Surrogate-model predictions for real and hypothetical materials (not calculations)

Compound  Method  Remark  Density [g/cm³]
Si0.83B0.14Mg0.03O1.429N0.314 glass  ML-r2SCAN+rVV10  a learned potential made the glass  2.32